Machine-learning estimates, not calculations

According to ML-r2SCAN+rVV10, Fd-3m LaNi₂(110) on top of Pm-3m SrTl(111) has a work of separation W_sep of 1.81 J m-2.